BiO<sub>3</sub>Sr (space group C2/c, no. 15); ML-r²SCAN; hole effective mass: 1.24 m0
BeInTa (space group P6<sub>3</sub>/mmc, no. 194); ML-r²SCAN; heat of formation: 0.05 eV/atom
rutile-type IrO<sub>2</sub>(100) contact to wurtzite-kesterite Ag<sub>2</sub>ZnSiS<sub>4</sub>(010); ML-r²SCAN+rVV10 with HSE06 band edges (remark: this method failed a lab check); Schottky barrier height for electrons: 1.96 eV
Eu on ZnSe(001); ML-r²SCAN; interfacial energy γ: -4.55 J/m^2
MgTiIrAl (space group F-43m); ML-r²SCAN (remark: without LO-TO splitting); highest optical phonon frequency at Γ: 378 cm^-1
Ir(111)/YSi(111) (CrB structure) interface; ML-r²SCAN+rVV10 (remark: this method failed a lab check); work of separation W<sub>sep</sub>: 3.92 J/m^2
Ca<sub>4</sub>Nb<sub>2</sub>O<sub>9</sub> (space group P2<sub>1</sub>/c, no. 14), F<sub>O</sub>; ML-r²SCAN with HSE06 band edges (remark: further charges may be stable); trap level E<sub>t</sub> − E<sub>v</sub> (1+/0): 4.34 eV
Ni<sub>5</sub>Pt<sub>6</sub>Sb (space group Immm, no. 71); ML-r²SCAN; plasma frequency: 4.23 eV
amorphous (SiO<sub>2</sub>)<sub>0.71</sub>(Ta<sub>2</sub>O<sub>5</sub>)<sub>0.29</sub>; ML-r²SCAN (remark: a learned potential made the glass); predicted band gap (tail states included): 4.03 eV
BRbSe<sub>3</sub> (space group P2<sub>1</sub>/c, no. 14), P<sub>Se</sub>; ML-r²SCAN+rVV10 with HSE06 band edges (remark: further charges may be stable); trap level E<sub>t</sub> − E<sub>v</sub> (0/1-): 0.89 eV
PbTiO<sub>3</sub>/BiGaO<sub>3</sub> on a (001) NdGaO<sub>3</sub> substrate; an ML model of a dielectric-dependent hybrid + SOC (remark: this method failed a lab check); valence band discontinuity ΔE<sub>v</sub> (positive if higher in PbTiO<sub>3</sub>): 0.26 eV
In<sub>0.5</sub>Al<sub>0.0625</sub>Ga<sub>0.4375</sub>As/AlAs<sub>1−x</sub>Sb<sub>x</sub> (x = 0.5) on a (001) AlAs<sub>0.375</sub>Sb<sub>0.625</sub> substrate; ML-HSE06 + SOC (remark: this method failed a lab check); conduction band discontinuity ΔE<sub>c</sub> (positive if higher in AlAs<sub>0.5</sub>Sb<sub>0.5</sub>): 0.86 eV